Surrogate-model predictions

In2O3 [Ia-3], P migration by the interstitial mechanism, bixbyite, charge -1 / ML-r2SCAN / kinetic barrier to long-range diffusion: 1.7 eV